The (0001) facet of AcRh3 [P63/mmc, no. 194] was studied in ML-RPBE, where its H adsorption energy (RPBE) equals -0.6 eV. The (110) facet of Co2VO4 [Imma, no. 74] was studied in ML-r2SCAN, where its nitrogen adsorption energy calculated with the r²SCAN functional equals 1.2 eV. The (101) facet of Hf2OsB2 [P4/mnc, no. 128] was studied in ML-BEEF-vdW, on RPBE's structures, where its BEEF-vdW hydrogen adsorption energy E_ads equals -1.0 eV. Within ML-RPBE, the (100) surface of Ra2Os3O8 [C2/m] is found to have a H adsorption energy (RPBE) of 0.0 eV. The (10-14) facet of Hf2Mn3Fe [R-3m, no. 166] was studied in ML-r2SCAN, where its sulfur adsorption energy calculated with the r²SCAN functional equals -3.5 eV. Within ML-RPBE, the (021) facet of Y16Sb8RuRh7 [Cmcm, no. 63] is found to have a H adsorption energy (RPBE) of -0.8 eV. Within ML-RPBE, the (0001) surface of Fe2AlC [P63/mmc] is found to have an O adsorption energy (RPBE) of -1.1 eV. Within ML-r2SCAN, the (001) surface of ZrHfTiRu3 [P4mm] is found to have a r2SCAN Ead(OOH) of 1.6 eV. Within an ML model of the study of adsorption in HSE06+D4 (starting from r2SCAN's structures), the (0001) facet of Ta2GeC [P63/mmc, no. 194] is found to have an energy of adsorption of nitrogen from D4-corrected HSE06 of -2.6 eV. The (10-14) facet of RbInO2 [R-3m, no. 166] was studied in an ML model of the study of adsorption in HSE06 (starting from r2SCAN's structures), where its HSE06 adsorption energy of H2O equals -0.8 eV. The (100) facet of Ni24Ir5 [I-43m, no. 217] was studied in ML-RPBE, where its S adsorption energy (RPBE) equals -2.0 eV. The (20-21) facet of YNi6Ge4 [P-6m2, no. 187] was studied in an ML model of the study of adsorption in HSE06+D4 (starting from r2SCAN's structures), where its HSE06-D4 adsorption energy of H2O equals -1.0 eV. The (01-11) surface of Pt2Sn3Se [P-3m1] was studied in ML-r2SCAN, where its hydrogen adsorption energy calculated with the r²SCAN functional equals 0.0 eV. Within ML-r2SCAN, the (102) facet of Pd9Ga2Sb [P4/mmm, no. 123] is found to have a r2SCAN Ead(OH) of 0.1 eV. Within ML-RPBE, the (221) surface of Co3Ru3W10 [Cmmm] is found to have a RPBE-calculated adsorption energy E_ads for CO of -1.9 eV. The (116) facet of TiNi5Ga2 [I4/mmm, no. 139] was studied in an ML model of the study of adsorption in HSE06+D4 (starting from r2SCAN's structures), where its energy of adsorption of hydrogen from D4-corrected HSE06 equals -1.0 eV. The (11-20) facet of CeB2C [R-3m, no. 166] was studied in ML-RPBE, where its H adsorption energy (RPBE) equals -0.8 eV. The (10-11) facet of Mg2CuAl3 [P63/mmc, no. 194] was studied in an ML model of the study of adsorption in HSE06+D4 (starting from r2SCAN's structures), where its energy of adsorption of hydrogen from D4-corrected HSE06 equals -0.3 eV. The (0001) facet of LiGaO2 [R-3m, no. 166] was studied in ML-RPBE, where its H adsorption energy (RPBE) equals 1.6 eV. The (012) surface of MoPd [Pmma] was studied in an ML model of the study of adsorption in HSE06+D4 (starting from r2SCAN's structures), where its HSE06-D4 adsorption energy of H2O equals -0.8 eV. Within ML-RPBE, the (112) facet of IrRh2Sn6 [P4bm, no. 100] is found to have a C adsorption energy (RPBE) of 3.4 eV. Within ML-RPBE, the (011) facet of Hf22Al2C7N3 [Amm2, no. 38] is found to have an O adsorption energy (RPBE) of -3.2 eV. The (10-1) facet of Sr2CaWO6 [P21/c, no. 14] was studied in ML-RPBE, where its H adsorption energy (RPBE) equals 0.0 eV. The (101) surface of AgCr5Te8 [P21/m] was studied in ML-RPBE, where its H adsorption energy (RPBE) equals 0.5 eV.